# Machine-learning estimates for known or invented materials

Zr2Ga on AlN(000-1) was studied in ML-r2SCAN, where its interfacial energy σ equals 1.51 J m-2.
Within ML-r2SCAN, InGaP$_2$(110) contacted by Zn is found to have an interfacial energy σ of 0.55 J m-2.
Ga$_2$AsP(110) contacted by NbH$_2$ was studied in ML-r2SCAN, where its interfacial energy σ equals 1.03 J m-2.
IrSn2 on CdS(000-1) was studied in ML-r2SCAN, where its interfacial energy σ equals 0.79 J m-2.
Within ML-r2SCAN, Si(100) contacted by YZn$_{12}$, with segregated Sb is found to have an interfacial energy σ of 0.96 J m-2.
YNi on N-terminated diamond(111) was studied in ML-r2SCAN, where its interfacial energy σ equals 3.55 J m-2.
Within ML-r2SCAN, RhSn2 on Cd2SeTe(110) is found to have an interfacial energy σ of 0.74 J m-2.
H-terminated diamond(110) contacted by V$_3$Pt was studied in ML-r2SCAN, where its interfacial energy σ equals 1.75 J m-2.
ZrNi2Si2 on ZnS(110) was studied in ML-r2SCAN, where its interfacial energy σ equals 0.87 J m-2.
Within ML-r2SCAN, ScB2 on GaN(10-10) is found to have an interfacial energy σ of 1.10 J m-2.
Within ML-r2SCAN, 3C-SiC(100) contacted by Lu$_3$Si$_5$ is found to have an interfacial energy σ of 1.72 J m-2.
YSb on SiGe(001) was studied in ML-r2SCAN, where its interfacial energy σ equals 0.83 J m-2.